Neural-network predictions for possibly hypothetical materials:

non-crystalline Hf0.8Mg0.2O0.586N0.809 / ML-r²SCAN (remark: a learned potential made the glass) / static dielectric constant 23.3
non-crystalline Ge17Te17Se66 / ML-r²SCAN (remark: a learned potential made the glass) / static dielectric constant 11.3
non-crystalline (La2O3)0.83(B2O3)0.17 / ML-r²SCAN (remark: a learned potential made the glass) / static dielectric constant 23.9
non-crystalline Ge26As29Se45 / ML-r²SCAN (remark: a learned potential made the glass) / static dielectric constant 12.2
a-La62Ti10Si28 / ML-r²SCAN (remark: a learned potential made the glass) / static dielectric constant 20.8
amorphous Ca63Nb24Si13 oxide / ML-r²SCAN (remark: a learned potential made the glass) / static dielectric constant 14.2
amorphous Zr59Co22Si16Hf3 oxynitride with 36% N / ML-r²SCAN (remark: a learned potential made the glass) / static dielectric constant 21.8
amorphous Ti46Te33Al21 oxide / ML-r²SCAN (remark: a learned potential made the glass) / static dielectric constant 19.7
non-crystalline (B2O3)0.504(TiO2)0.496 / ML-r²SCAN (remark: a learned potential made the glass) / static dielectric constant 8.3
amorphous B79Al21 oxide / ML-r²SCAN (remark: a learned potential made the glass) / static dielectric constant 4.08
amorphous Al55Bi45 oxide / ML-r²SCAN (remark: a learned potential made the glass) / static dielectric constant 16.1
amorphous Ca52Fe39P9 oxide / ML-r²SCAN (remark: a learned potential made the glass) / static dielectric constant 12.5
amorphous Ti33Te7Se60 / ML-r²SCAN (remark: a learned potential made the glass) / static dielectric constant 23.4
non-crystalline Si0.91La0.05Y0.04O0.858N0.731 / ML-r²SCAN (remark: a learned potential made the glass) / static dielectric constant 7.6
non-crystalline Si0.77Zr0.14Mg0.09O0.764N0.764 / ML-r²SCAN (remark: a learned potential made the glass) / static dielectric constant 9.1
non-crystalline (ZnO)0.788(Bi2O3)0.212 / ML-r²SCAN (remark: a learned potential made the glass) / static dielectric constant 18.3
amorphous B57Ga21Zn22 oxide / ML-r²SCAN (remark: a learned potential made the glass) / static dielectric constant 7.03
non-crystalline (ZnO)0.467(SnO2)0.422(In2O3)0.111 / ML-r²SCAN (remark: a learned potential made the glass) / static dielectric constant 15.0
amorphous Hf68Ca32 oxynitride with 44% N / ML-r²SCAN (remark: a learned potential made the glass) / static dielectric constant 19.6
non-crystalline (TeO2)0.802(GeO2)0.135(Nb2O5)0.042(HfO2)0.021 / ML-r²SCAN (remark: a learned potential made the glass) / static dielectric constant 20.8
amorphous Si59Ba29Ni12 oxide / ML-r²SCAN (remark: a learned potential made the glass) / static dielectric constant 8.4
non-crystalline Si29Te3Se68 / ML-r²SCAN (remark: a learned potential made the glass) / static dielectric constant 6.00
amorphous Ge20Si25Se45B10 / ML-r²SCAN (remark: a learned potential made the glass) / static dielectric constant 11.0
non-crystalline (Ga2O3)0.377(La2O3)0.262(ZnO)0.361 / ML-r²SCAN (remark: a learned potential made the glass) / static dielectric constant 16.4
non-crystalline (La2O3)0.76(Sc2O3)0.19(Ta2O5)0.05 / ML-r²SCAN (remark: a learned potential made the glass) / static dielectric constant 25.7
non-crystalline (TiO2)0.7(Nb2O5)0.111(ZrO2)0.189 / ML-r²SCAN (remark: a learned potential made the glass) / static dielectric constant 28.7
amorphous Si45La31Ti14Zr10 oxide / ML-r²SCAN (remark: a learned potential made the glass) / static dielectric constant 13.8
non-crystalline Y33Sn7Sb36Se24 / ML-r²SCAN (remark: a learned potential made the glass) / static dielectric constant 25.2
non-crystalline Ge21Te51Se28 / ML-r²SCAN (remark: a learned potential made the glass) / static dielectric constant 17.7
amorphous Ta41Si31Al16N12 oxide / ML-r²SCAN (remark: a learned potential made the glass) / static dielectric constant 9.2
non-crystalline (SnO2)0.448(ZnO)0.281(WO3)0.229(Ga2O3)0.042 / ML-r²SCAN (remark: a learned potential made the glass) / static dielectric constant 14.0
amorphous Hf44W37Al19 oxide / ML-r²SCAN (remark: a learned potential made the glass) / static dielectric constant 12.2